Q: What does ML-r2SCAN meta-GGA give for Nb6Y6Te7SN2 (R3m, no. 160)?
A: The volume is 22.7 Å³ per atom.